niobium nitride (110) with a bismuth (0001) overlayer by ML-r2SCAN+rVV10 (remark: this method failed a lab check) -> work of separation W_sep 1.28 J/m2